Estimated by a model fitted to DFT

## monoclinic HfO2 [P2_1/c], pair made of a tantalum-for-hafnium substitution and interstitial lithium
surrogate hybrid DFT (HSE06) results
remark: shallow levels aren't counted
transition level above valence band (0/-1): 5.58 eV

## 4H-SiC [P6_3mc], pair made of a fluorine-for-carbon substitution and a magnesium-for-silicon substitution
ML-predicted hybrid DFT (HSE06) results
binding energy (positive if they attract) (F_C(+1) + Mg_Si(-1) → F_C–Mg_Si(0)): 3.57 eV